A fitted model's guesses for real and hypothetical materials (not simulated directly):

Ca3 Ga2 P4 (C2/c, no. 15)
functional: ML-r2SCAN
high-frequency dielectric constant: 8.6

Ge2 O6 Sn1 (P$\bar{3}$1m, no. 162)
functional: ML-G0W0 with spin-orbit coupling
predicted VBM–CBM gap: 4.07 eV

bcc tungsten, isolated Rh impurity
functional: ML-r2SCAN
solution energy referenced to the solute's elemental chemical potential: 0.97 eV

Cr2 Ga1 N1 Sr1 (C2/m, no. 12)
functional: ML-r2SCAN
plasma frequency: 1.74 eV